Rough figures, taken from calculations and perturbed at random.

Approximate r2SCAN meta-GGA segregation free energy at grain boundaries (ΔF_seg) for the Pt(Cr) alloy at 900 K: 0.17 eV.
For Nb in Pt at 400 K, approximate r2SCAN meta-GGA gives the segregation free energy at grain boundaries (ΔF_seg) as about 0.2 eV.
The short answer is that the approximate r2SCAN meta-GGA segregation free energy at grain boundaries (ΔF_seg) for Bi-doped hcp-Co at 600 K is about -0.91 eV.
Result for the Ag(Cd) alloy at 550 K, approximate r2SCAN meta-GGA level, segregation free energy at grain boundaries (ΔF_seg): -0.2 eV.
In approximate r2SCAN meta-GGA, the segregation free energy at grain boundaries (ΔF_seg) associated with the Ag(Pd) alloy at 450 K is about 0.1 eV.
With the approximate r2SCAN meta-GGA functional, the segregation free energy at grain boundaries (ΔF_seg) for In-doped hcp-Co at 600 K works out to -0.56 eV.
Estimated segregation free energy at grain boundaries (ΔF_seg) for Co in Ru at 700 K (approximate r2SCAN meta-GGA): about -0.47 eV.
Note on Br in Co at 550 K: segregation free energy at grain boundaries (ΔF_seg) with approximate r2SCAN meta-GGA is -1.66 eV.
Approximate r2SCAN meta-GGA puts the segregation free energy at grain boundaries (ΔF_seg) for the Ta(Al) alloy at 800 K at -0.48 eV.
Approximate r2SCAN meta-GGA puts the segregation free energy at grain boundaries (ΔF_seg) for the Cu(Te) alloy at 800 K at about -1.00 eV.
At the approximate r2SCAN meta-GGA level, the segregation free energy at grain boundaries (ΔF_seg) for S in Cu at 800 K is about -0.9 eV.
Evaluating the segregation free energy at grain boundaries (ΔF_seg) for Hf in Ag at 800 K with approximate r2SCAN meta-GGA gives about 0.1 eV.
Turning to the Au(B) alloy at 500 K, the approximate r2SCAN meta-GGA segregation free energy at grain boundaries (ΔF_seg) amounts to about -0.4 eV.
We report the approximate r2SCAN meta-GGA segregation free energy at grain boundaries (ΔF_seg) for chlorine in platinum at 450 K as about -1.10 eV.
The approximate r2SCAN meta-GGA segregation free energy at grain boundaries (ΔF_seg) for the Ta(In) alloy at 450 K is about -0.21 eV.
